Output of a DFT surrogate for known or invented materials (not first-principles results)

Task: estimate the ML-r2SCAN with HSE06 band edges result for ZrCu5 on 6H-SiC(000-1) (remark: this method failed a lab check).
Answer: n-type Schottky barrier height 1.49 eV

Task: estimate the ML-r2SCAN with HSE06 band edges result for Si(001) contacted by YIr2, with segregated Ba (remark: this method failed a lab check).
Answer: n-type Schottky barrier height 0.42 eV

Q: What does ML-r2SCAN with HSE06 band edges give for H-terminated diamond(001) contacted by Cu2As (remark: this method failed a lab check)?
A: The n-type Schottky barrier height is 4.91 eV.

Q: What does ML-r2SCAN with HSE06 band edges give for Ca5Si3 on Ge(110) (remark: this method failed a lab check)?
A: The n-type Schottky barrier height is 0.63 eV.

Q: What does ML-r2SCAN with HSE06 band edges give for Si(001) contacted by Mo3S4 (remark: this method failed a lab check)?
A: The n-type Schottky barrier height is 0.42 eV.

Q: What does ML-r2SCAN with HSE06 band edges give for N-terminated diamond(110) contacted by VH2 (remark: this method failed a lab check)?
A: The n-type Schottky barrier height is 2.31 eV.

Q: What does ML-r2SCAN with HSE06 band edges give for SiGe(001) contacted by Gd3Si5 (remark: this method failed a lab check; 4f levels left out)?
A: The n-type Schottky barrier height is 0.44 eV.

Task: estimate the ML-r2SCAN with HSE06 band edges result for Cd2SeTe(001) contacted by LaPt2 (remark: this method failed a lab check).
Answer: n-type Schottky barrier height -0.28 eV

Q: What does ML-r2SCAN with HSE06 band edges give for ZnO(0001) contacted by Nb3Ir (remark: this method failed a lab check)?
A: The n-type Schottky barrier height is -0.66 eV.

Q: What does ML-r2SCAN with HSE06 band edges give for GaN(000-1) contacted by Be4B (remark: this method failed a lab check)?
A: The n-type Schottky barrier height is 0.50 eV.

Task: estimate the ML-r2SCAN with HSE06 band edges result for Ga2AsSb(001) contacted by Y2Au (remark: this method failed a lab check).
Answer: n-type Schottky barrier height -0.22 eV

Task: estimate the ML-r2SCAN with HSE06 band edges result for BAs(001) contacted by InBi (remark: this method failed a lab check).
Answer: n-type Schottky barrier height 1.43 eV

Q: What does ML-r2SCAN with HSE06 band edges give for Si(001) contacted by HfRu (remark: this method failed a lab check)?
A: The n-type Schottky barrier height is 0.36 eV.

Q: What does ML-r2SCAN with HSE06 band edges give for GaSb(001) contacted by V3B2 (remark: this method failed a lab check)?
A: The n-type Schottky barrier height is 0.44 eV.

Q: What does ML-r2SCAN with HSE06 band edges give for Ta3Sn on AlN(000-1) (remark: this method failed a lab check)?
A: The n-type Schottky barrier height is 2.20 eV.

Q: What does ML-r2SCAN with HSE06 band edges give for AlGaN2(000-1) contacted by WC (remark: this method failed a lab check)?
A: The n-type Schottky barrier height is 1.46 eV.